Surrogate-model predictions

SiC (space group P63mc), In migration by the vacancy mechanism, 4H, on Si's site, paired with a vacancy of Si, charge -2 / estimated r²SCAN / migration barrier 3.72 eV
ZnO (zinc(II) oxide), complex of a Se-on-O substitution and a Cl-on-O substitution (Se<sub>O</sub>–Cl<sub>O</sub>) / surrogate HSE / binding energy (positive if they attract) (Fermi level at the conduction band's bottom) -0.04 eV
GaP (gallium(III) phosphide), complex of a Se-on-P substitution and a Be-on-Ga substitution (Se<sub>P</sub>–Be<sub>Ga</sub>) / ML-estimated HSE / binding energy (positive if they attract) (between neutral defects) 2.85 eV
quartz (silicon dioxide) (space group P3<sub>2</sub>21), complex of a Ga-on-Si substitution and a Be-on-Si substitution (Ga<sub>Si</sub>–Be<sub>Si</sub>) / ML-estimated HSE (remark: shallow levels aren't counted) / transition level above valence band (-1/-2) 3.21 eV
cubic Y2O3 (space group Ia-3), Se on O's site next to interstitial O / ML-HSE / binding energy (positive if they attract) (between neutral defects) 1.67 eV
C (carbon) (space group Fd-3m), complex of Ni in an interstitial position and substitutional Sb (Ni<sub>i</sub>–Sb<sub>C</sub>) / ML-HSE / binding energy (positive if they attract) (Sb_C(+1) + Ni_i(+1) → Sb_C–Ni_i(+2)) -1.1 eV
monoclinic zirconium oxide (space group P2<sub>1</sub>/c), complex of Fe in an interstitial position and a Cd-on-Zr substitution (Fe<sub>i</sub>–Cd<sub>Zr</sub>) / estimated HSE / binding energy (positive if they attract) (Cd_Zr(0) + Fe_i(+3) → Cd_Zr–Fe_i(+3)) 0.63 eV
monoclinic HfO2 (space group P21/c), Be on Hf's site next to Y on Hf's site / surrogate HSE / binding energy (positive if they attract) (Be_Hf(0) + Y_Hf(-1) → Be_Hf–Y_Hf(-1)) 0.97 eV
alpha-Al2O3 (space group R-3c), Ge on Al's site next to Li on Al's site / estimated HSE (remark: shallow levels aren't counted) / transition level above valence band (+2/+1) 0.39 eV
LiTaO3 (space group R3c), La migration by the interstitial mechanism, rhombohedral, charge +3 / ML-estimated r²SCAN / migration barrier 2.79 eV
wurtzite GaN (space group P63mc), Si on Ga's site next to Y on Ga's site / ML-estimated HSE / binding energy (positive if they attract) (between neutral defects) 0.14 eV
bixbyite indium sesquioxide, complex of a Sn-on-In substitution and a Sc-on-In substitution (Sn<sub>In</sub>–Sc<sub>In</sub>) / surrogate HSE / binding energy (positive if they attract) (Sc_In(0) + Sn_In(+1) → Sc_In–Sn_In(+1)) 0.03 eV
antiferrodistortive strontium titanium oxide, complex of interstitial O and Ni in an interstitial position (O<sub>i</sub>–Ni<sub>i</sub>) / estimated HSE (remark: shallow levels aren't counted) / transition level above valence band (-1/-2) 2.94 eV
AlN (aluminium nitride), migration of the Fe interstitial, +1 charge state / estimated HSE / migration barrier 1.25 eV
Ge (germanium), complex of Mn in an interstitial position and substitutional N (Mn<sub>i</sub>–N<sub>Ge</sub>) / surrogate HSE / binding energy (positive if they attract) (N_Ge(-1) + Mn_i(+1) → N_Ge–Mn_i(0)) 1.84 eV
HfZrO<sub>4</sub> (hafnium zirconate) (space group Pc), complex of K in an interstitial position and a Zn-on-Hf substitution (K<sub>i</sub>–Zn<sub>Hf</sub>), an ordered alloy / ML-predicted HSE / binding energy (positive if they attract) (Zn_Hf(0) + K_i(+1) → Zn_Hf–K_i(+1)) 0.82 eV